ML estimates for possibly hypothetical materials:

Zirconium diffusion via vacancies in Zr3Ti9Fe2Co4 (Cmcm) (path: the easiest) was studied in ML-r²SCAN on a learned potential's paths, where its diffusion barrier equals 1.33 eV.
Within ML-DFT-HSE06, Sc4Zr3TaF24 (R-3) is found to have a predicted energy band gap of 0.85 eV.
ScHf2W2TaC6 (R3m) was studied in ML-DFT-r2SCAN, where its intrinsic resistivity at 300 K equals 60 micro-ohm cm.
Within ML-DFT-r2SCAN, amorphous Si–La–Al–O (22.1 at.% Si, 8.5 at.% La, 5 at.% Al and 64.4 at.% O) (remark: a learned potential made the glass) is found to have a predicted gap with tail states of 4.45 eV.